Surrogate-model predictions

## tetragonal Hf5Te4(110)/hexagonal Ru7B3(10-10) interface
surrogate r2SCAN+rVV10 results
work of separation per unit area: 2.61 J/m²

## hexagonal Dy(10-10)/orthorhombic SrZnO2(001) interface
surrogate r2SCAN+rVV10 results
remark: this method failed a lab check: work of separation
work of separation per unit area: 2.6 J/m²

## perovskite YScO3(001)/tetragonal InGaP2(112) [zincblende (110)] interface
surrogate r2SCAN+rVV10 results
work of separation per unit area: 1.52 J/m²

## M-LiTa3O8(110)/cubic GeTe(110) interface
surrogate r2SCAN+rVV10 results
work of separation per unit area: 0.41 J/m²

## P63/mmc PtSb(10-11) on P4/mmm TaRu(111)
surrogate r2SCAN+rVV10 results
work of separation per unit area: 3.57 J/m²

## fcc Au(111)/tetragonal CaMoO4(001) interface
surrogate r2SCAN+rVV10 results
remark: this method failed a lab check: work of separation
work of separation per unit area: 0.5 J/m²

## trigonal CaMg2As2(10-11)/tetragonal LaOBr(001) interface
surrogate r2SCAN+rVV10 results
work of separation per unit area: 0.36 J/m²

## P-62m TaN(11-20) on Pm-3m CoAl(100)
surrogate r2SCAN+rVV10 results
work of separation per unit area: 4.25 J/m²